Approximate values from a learned model (not simulated directly):

Within ML-r2SCAN shifted to the HSE06 gap, Ca3Mn3Se2S3O [#36] is found to have a real refractive index (589 nm) of 2.40.
Within ML-r²SCAN, Be2OS [#122] is found to have a square of the maximum thickness-mode electromechanical coupling factor of 0.71 %.